Approximate values: calculated results with some random noise added.

Evaluating the transition level ε(1-/1+) measured from the VBM for the H-O pair (H_i–O_i) in alpha-Al2O3 (R-3c) with approximate r²SCAN gives 2.7 eV.
Within approximate PBE0, the transition level ε(2+/3+) measured from the VBM for the F-vacancy pair (F_O–V_O) in monoclinic ZrO2 comes to about 3.73 eV.
With the approximate PBE0 functional, the acceptor ionization energy (1-/0) for the Hf-H pair (Hf_Al–H_i) in α-Al2O3 (R-3c) works out to about 7.69 eV.
At the approximate PBE0 level, the transition level ε(2-/0) measured from the VBM for the Si-H pair (Si_La–H_i) in hexagonal La2O3 (P-3m1) is 5.19 eV.
The predicted acceptor ionization energy (1-/0) for the Al-Sr pair (Al_Zr–Sr_Zr) in m-ZrO2 (remark: the host may rearrange around Al_Zr–Sr_Zr(0); the host may rearrange around Al_Zr–Sr_Zr(-1)), using approximate HSE, is 0.56 eV.
For the Al-N pair (Al_Ti–N_O) in anatase TiO2 (remark: Al_Ti–N_O(+6) may not be converged), the transition level ε(4+/6+) measured from the VBM expected from approximate r²SCAN is 1.18 eV.
Next is Y on Hf's site next to Y on Hf's site in HfZrO4 (Pc, an ordered alloy) (remark: the host may rearrange around Y_Hf–Y_Hf(+1)), where approximate r²SCAN puts the transition level ε(0/1+) measured from the VBM at -0.55 eV.
Evaluating the transition level ε(5-/4-) measured from the VBM for the Ta-vacancy pair (Ta_Hf–V_Hf) in HfZrO4 (Pc, an ordered alloy) (remark: Ta_Hf–v_Hf(-4) may not be converged; Ta_Hf–v_Hf(-5) may not be converged) with approximate PBE0 gives 5.91 eV.
